Estimates, from a fitted model

Here, CsTl₀.₅Pr₀.₅C₂O₆ [No. 2] has an ML-estimated band gap of 3.1 electronvolts.
Here, Pr₃Ir₀.₉₉Ru₀.₀₁O₇ has an ML-estimated band gap of 0.12 electronvolts.
Here, GaSe0.97Te0.03 [P63/mmc] has an ML-estimated band gap of 1.9 electronvolts.
Here, Cs₄GeSe₄ has an ML-estimated band gap of 2.5 electronvolts.
Here, EuTi6N9 has an ML-estimated band gap of 0.8 electronvolts.
Here, Ge0.8Sn0.2S has an ML-estimated band gap of 0.8 electronvolts.
Here, RhCuSeO has an ML-estimated band gap of 0.17 electronvolts.
Here, NdC₀.₇₈F₀.₂₂AuS₂ has an ML-estimated band gap of 2.2 electronvolts.